Predictions of a model fitted to DFT for possibly hypothetical materials.

With ML-r²SCAN, we obtain for Ca5HfSc2Si4O18 (P2/m) a mean electron mass of 2.6 m_e.